Estimates for ideal, clean interfaces

## I41/amd Sn(110) on P63mc KSnAs(10-10)
ML-r2SCAN+rVV10 results
remark: this method failed a lab check: work of separation
interfacial work of separation: 0.65 J/m²

## FeCo (110) (Pm-3m)/RuO2 (100) (P42/mnm) junction
ML-r2SCAN+rVV10 results
interfacial work of separation: 3.2 J/m²